Surrogate-model predictions

* MoB(001) [I4₁/amd] with a MnAl(001) [P4/mmm] overlayer: estimated r²SCAN+rVV10 work of separation 4.6 J/m2
* VIr₃(100) [Pm3̄m] with a ZrNi₃(101̄1) [P6₃/mmc] overlayer: estimated r²SCAN+rVV10 work of separation 5.88 J/m2